Ni2ScGe3 [No. 191]
functional: ML-DFT-r2SCAN
plasma frequency: 4.24 eV